Estimated by a model fitted to DFT

Calculations on ZnIn2Te4(100) (I-4)/CsBr(100) (Pm-3m) with ML-predicted r2SCAN+rVV10 yield a work of interfacial separation of 0.2 J m-2.